Neural-network predictions for possibly hypothetical materials (not simulated directly).

Compound  Method  Remark  Result
CaZrO3/BaxPb1−xHfO3 (x = 0.5) heterostructure, coherently strained to (001)-oriented Sr0.5Pb0.5TiO3  an ML model of a dielectric-dependent hybrid+SOC  this method failed a lab check  valence-band offset (CaZrO3 minus Ba0.5Pb0.5HfO3) -0.9 eV
2L-HfGa2  ML-r²SCAN+rVV10  this method failed a lab check  work of separation W_sep 0.40 J/m^2